Predictions of a model fitted to DFT for real and hypothetical materials (not calculations):

[ML-HSE06] magnesium niobate (Pbcn), O-site F (remark: further charges may be stable): donor level (+/0) above Ev = 4.01 eV
[ML-HSE06] Ag3GaO5Si (P2/c), Ag monovacancy (remark: further charges may be stable): donor level (+/0) above Ev = 0.03 eV
[ML-DD-RSH-CAM] AsNaSiTe (Pca21), As monovacancy (remark: further charges may be stable): donor level (+/0) above Ev = 0.83 eV
[ML-r2SCAN with HSE06 band edges] BaMoO3 (P212121), Mo-site Fe (remark: further charges may be stable): donor level (+/0) above Ev = 0.54 eV
[ML-HSE06] Ba3Ti2O7 (Fmm2), Cr on Ti's site (remark: further charges may be stable): donor level (+/0) above Ev = 1.14 eV
[ML-r2SCAN with HSE06 band edges] Zn2GaO2N (Cmc21), C on N's site (remark: further charges may be stable): donor level (+/0) above Ev = 0.83 eV
[ML-HSE06] strontium cyanamide (R-3m), Sr-site Pm (remark: further charges may be stable; 4f levels left out): donor level (+/0) above Ev = 4.00 eV
[ML-r2SCAN with HSE06 band edges] INiO6Y (P312), Ni monovacancy (remark: further charges may be stable): donor level (+/0) above Ev = 0.94 eV
[ML-r2SCAN with HSE06 band edges] Rh2O3(II)-type gallium oxide, Ga-site Ni (remark: further charges may be stable): donor level (+/0) above Ev = 1.68 eV
[ML-r2SCAN+rVV10 with HSE06 band edges] Sr3Te4Zn (P-43m), Zn antisite on the Te site (remark: further charges may be stable): donor level (+/0) above Ev = 1.54 eV
[ML-r2SCAN with HSE06 band edges] zinc aluminate (Fd-3m), O-site N (remark: further charges may be stable): donor level (+/0) above Ev = 1.30 eV
[ML-HSE06] BS4Tl3 (R-3c), S antisite on the Tl site (remark: further charges may be stable): donor level (+/0) above Ev = 0.73 eV
[ML-HSE06] O8SnW2 (C2/m), O-site Cl (remark: further charges may be stable): donor level (+/0) above Ev = 3.46 eV
[ML-r2SCAN with HSE06 band edges] O4Sc2Zn (Fd-3m), O monovacancy (remark: further charges may be stable): donor level (+/0) above Ev = 3.30 eV
[ML-r2SCAN with HSE06 band edges] Ba2BeC2O7 (C2/c), Be antisite on the Ba site (remark: further charges may be stable): donor level (+/0) above Ev = 1.22 eV
[ML-HSE06] SrTe (Fm-3m), interstitial Te (remark: further charges may be stable): donor level (+/0) above Ev = 0.26 eV